Surrogate-model predictions

zircon-type hafnium(IV) silicate, $\mathrm{C_{i}}$ diffusion, q=+2 by ML-predicted r2SCAN meta-GGA -> migration barrier 1.73 eV